Surrogate-model predictions

Nb3Sn(110) on a CsAuCl3(112) substrate | ML-estimated r²SCAN+rVV10 (remark: this method failed a lab check: work of separation) | work of separation 2.77 J/m²
Rb2Te(110) on a cubic CdSe(110) substrate | ML-estimated r²SCAN+rVV10 | work of separation 0.52 J/m²
Pnma Ru2Si(010) on Pm-3n W(110) | ML-estimated r²SCAN+rVV10 | work of separation 5.35 J/m²
CaPtO3(110) on a cubic HfO2(110) substrate | ML-estimated r²SCAN+rVV10 | work of separation 2.64 J/m²
P63/mmc Lu(10-10) on Immm Na2PtO2(011) | ML-estimated r²SCAN+rVV10 (remark: this method failed a lab check: work of separation) | work of separation 1.4 J/m²
CaTi2O4(001) on a CaPtO3(110) substrate | ML-estimated r²SCAN+rVV10 (remark: this method failed a lab check: work of separation) | work of separation 3.64 J/m²
hexagonal GaN(0001)B on a rhombohedral MoS2(0001) substrate | ML-estimated r²SCAN+rVV10 | work of separation 0.5 J/m²
Ru(10-10) on an ilmenite-type CaSnO3(10-14) substrate | ML-estimated r²SCAN+rVV10 (remark: this method failed a lab check: work of separation) | work of separation 2.05 J/m²
CaMg2As2(0001) on a hexagonal ZnS(0001)A substrate | ML-estimated r²SCAN+rVV10 | work of separation 0.46 J/m²
Pt(001) on RhSi(001) (FeSi structure) | ML-estimated r²SCAN+rVV10 (remark: this method has passed no lab check, and failed one on pairs that react) | work of separation 3.75 J/m²
Pt(110) on a Bi2S3(100) substrate | ML-estimated r²SCAN+rVV10 (remark: this method failed a lab check: work of separation) | work of separation 1.55 J/m²
ZrSe3(001) on a cubic GaN(110) substrate | ML-estimated r²SCAN+rVV10 | work of separation 0.4 J/m²
BaNbO3(100) on a ZnGa2Se4(001) substrate | ML-estimated r²SCAN+rVV10 (remark: this method failed a lab check: work of separation) | work of separation 1.75 J/m²
hexagonal MoS2(0001) on a LiO(0001) substrate | ML-estimated r²SCAN+rVV10 | work of separation 0.48 J/m²
P6/mmm NdGa2(10-12) on C2/m Ga2O3(100) | ML-estimated r²SCAN+rVV10 (remark: this method failed a lab check: work of separation) | work of separation 1.31 J/m²
Na(110) on a Ca3SiO(100) substrate | ML-estimated r²SCAN+rVV10 (remark: this method failed a lab check: work of separation) | work of separation 0.54 J/m²
R-3 Ba2BiSbO6(11-20) on F-43m HoNiSb(110) | ML-estimated r²SCAN+rVV10 | work of separation 2.05 J/m²
RuAl(100) on a TaAs(001) substrate | ML-estimated r²SCAN+rVV10 | work of separation 5.76 J/m²
Fd-3m HfMo2(111) on P63mc GaN(10-10) | ML-estimated r²SCAN+rVV10 (remark: this method failed a lab check: work of separation) | work of separation 3.36 J/m²
Ac(111) on a CoGe(110) substrate | ML-estimated r²SCAN+rVV10 | work of separation 2.81 J/m²
AlP(110) on a CaS(100) substrate | ML-estimated r²SCAN+rVV10 | work of separation 0.4 J/m²
Pr2O2S(0001) on a tetragonal PbTiO3(100) substrate | ML-estimated r²SCAN+rVV10 | work of separation 1.35 J/m²
P6/mmm ScB2(0001) on I-43d Y2C3(110) | ML-estimated r²SCAN+rVV10 | work of separation 3.75 J/m²
TiAl(001) on a BeO(11-20) substrate | ML-estimated r²SCAN+rVV10 (remark: this method failed a lab check: work of separation) | work of separation 1.43 J/m²
W(110) on N-ended Ti3AlN(001) (antiperovskite structure) | ML-estimated r²SCAN+rVV10 (remark: this method has passed no lab check, and failed one on pairs that react) | work of separation 4.05 J/m²
MoC(11-20) on a CuBSe2(103) substrate | ML-estimated r²SCAN+rVV10 (remark: this method failed a lab check: work of separation) | work of separation 2.13 J/m²
Ni3Si(111) on a Ta(100) substrate | ML-estimated r²SCAN+rVV10 | work of separation 4.58 J/m²
P-3m1 ZrTe2(0001) on Fm-3m VN(100) | ML-estimated r²SCAN+rVV10 | work of separation 0.73 J/m²
film of Co(0001) on zircon-structured HfSiO4(101) | ML-estimated r²SCAN+rVV10 (remark: this method failed a lab check: a work of adhesion's change between two substrates) | work of separation 1.33 J/m²
Rb2S(110) on a LiO(0001) substrate | ML-estimated r²SCAN+rVV10 | work of separation 1.03 J/m²
IrO2(101) on a Ca4P2O(001) substrate | ML-estimated r²SCAN+rVV10 (remark: this method failed a lab check: work of separation) | work of separation 1.7 J/m²
Ru5Si3(110) on a ScRh3(110) substrate | ML-estimated r²SCAN+rVV10 | work of separation 4.95 J/m²